Estimates, from a fitted model

For each compound: ML-estimated atomic volume [Å³/atom]; ML-estimated hardness [gigapascals]
Na2Ta3H27N8 is 9.25, 1.96
IPt3 is 19.36, 1.64
NdSI is 32.3, 1.75
Zn3Se2Br2 (C2/m) is 25.5, 1.11
ScCo2O5 is 10.20, 11.6
H6C6SeI2 (P21/c) is 15.13, 1.26
ZnH4C4I2O2 is 16.33, 1.77
KTbO2 is 16.37, 4.02